Rough figures, taken from calculations and perturbed at random

| Compound | Space group | Case | Functional | Remark | Result |
|---|---|---|---|---|---|
| diamond cubic elemental silicon | - | antimony–arsenic defect pair (Sb(Si)–As(Si)) | approximate HSE06 hybrid DFT | - | binding energy of the complex for (As(Si)-Sb(Si))× from As(Si)• + Sb(Si)• + 2 e⁻ (energy cost of separating the pair) 0.61 eV |
| ordered Hf₀.₅Zr₀.₅O₂ | Pc | yttrium–lanthanum defect pair (Y(Hf)–La(Hf)), ordered alloy | approximate HSE06 hybrid DFT | - | binding energy of the complex for neutral pair from neutral constituents (energy cost of separating the pair) 1.06 eV |
| GeO2 | P42/mnm | Ag migration by the interstitial mechanism, rutile, charge +1 | approximate r2SCAN meta-GGA | - | migration energy along [0 0 1] 0.38 eV |
| beta-trisilicon tetranitride | P6₃/m | silicon–carbon defect pair (Si(N)–C(N)) | approximate HSE06 hybrid DFT | - | binding energy of the complex for Fermi energy at mid-gap (energy cost of separating the pair) 2.31 eV |
| tetragonal strontium titanium oxide | I4/mcm | magnesium–lanthanum defect pair (Mg(Ti)–La(Sr)) | approximate HSE06 hybrid DFT | sensitive to the host's soft mode; the perfect host can distort, which the reference lacks | binding energy of the complex for (La(Sr)-Mg(Ti))′ from La(Sr)• + Mg(Ti)′′ (energy cost of separating the pair) 0.09 eV |
| hexagonal boron nitride | - | carbon–aluminum defect pair (C(B)–Al(B)) | approximate HSE06 hybrid DFT | - | binding energy of the complex for (Al(B)-C(B))× from Al(B)× + C(B)× (energy cost of separating the pair) 0.29 eV |
| La2O3 | P-3m1 | In migration by the interstitial mechanism, hexagonal, charge +1 | approximate r2SCAN meta-GGA | - | migration barrier in the (0 0 1) plane 0.56 eV |
| α-quartz silicon dioxide | - | gallium–carbon defect pair (Ga(Si)–C(O)) | approximate HSE06 hybrid DFT | C_O–Ga_Si can rearrange into a lower defect | binding energy of the complex for (C(O)-Ga(Si))× from C(O)• + Ga(Si)′ (energy cost of separating the pair) 2.69 eV |
| wurtzite GaN | P63mc | Cd on Ga's site next to Mn on Ga's site | approximate HSE06 hybrid DFT | - | binding energy of the complex for neutral pair from neutral constituents (energy cost of separating the pair) 0.84 eV |
| indium gallium zinc oxide (InGaZnO₄) | P2/m | zinc–silicon defect pair (Zn(Ga)–Si(Ga)), ordered alloy | approximate HSE06 hybrid DFT | - | binding energy of the complex for Fermi energy at the conduction band edge (energy cost of separating the pair) 0.21 eV |
| α-Al2O3 | R-3c | Mg on Al's site next to a vacancy of Al | approximate HSE06 hybrid DFT | Mg_Al–v_Al can rearrange into a lower defect | charge-state transition level (-/2-) referenced to the VBM 1.71 eV |
| 2H-tungsten disulphide | P6₃/mmc | carbon replacing sulfur | approximate HSE06 hybrid DFT | - | acceptor ionization energy (0/-) 0.28 eV |